Take the ML-estimated electron affinity χ of La2SrTe2S2 to be 2.80 eV.